Surrogate-model predictions

Formula & Method & Remark & Work of separation (WoS) [J m⁻²] \\
\hline
P6/mmm AlB2(10-11) on Pm-3m TiRu(100) & estimated r²SCAN+rVV10 & - & 4.28 \\
P6/mmm ZrB$_{2}$(0001)/I4/mcm Ni$_{2}$B(211) interface & estimated r²SCAN+rVV10 & - & 5.09 \\
Fm-3m YB12(100) on Cmcm Gd3NbO7(010) & estimated r²SCAN+rVV10 & this method failed a lab check: work of separation & 1.4 \\
Pm$\bar{3}$m TiTc(100)/P$\bar{3}$m1 Zr$_{5}$Te$_{6}$(11$\bar{2}$0) interface & estimated r²SCAN+rVV10 & - & 3.6 \\
Fm$\bar{3}$m Au(111)/Cmcm ZrSi(001) interface & estimated r²SCAN+rVV10 & - & 2.74 \\
Pm$\bar{3}$m NiAl(110)/P$\bar{3}$m1 Mg$_{3}$Sb$_{2}$(0001) interface & estimated r²SCAN+rVV10 & this method failed a lab check: work of separation & 1.33 \\
P4/nmm AcOBr(001)/Pm$\bar{3}$m BaSnO$_{3}$(100) interface & estimated r²SCAN+rVV10 & - & 0.45 \\
P$\bar{3}$m1 Ag$_{2}$F(01$\bar{1}$1)/P$\bar{3}$m1 ZrS$_{2}$(0001) interface & estimated r²SCAN+rVV10 & this method failed a lab check: work of separation & 0.78 \\
P$\bar{3}$m1 PtTe$_{2}$(0001)/P$\bar{3}$m1 Ta$_{2}$C(0001) interface & estimated r²SCAN+rVV10 & - & 2.19 \\
Pnma ZrPtGe(001) on R-3m Bi2Te3(0001) & estimated r²SCAN+rVV10 & this method failed a lab check: work of separation & 1.09 \\
Fm$\bar{3}$m Al(111)/Pm$\bar{3}$n W(100) interface & estimated r²SCAN+rVV10 & - & 4.36 \\
P6$_{3}$/mmc Zr(10$\bar{1}$0)/Cmcm TiSi$_{2}$(010) interface & estimated r²SCAN+rVV10 & - & 4.46 \\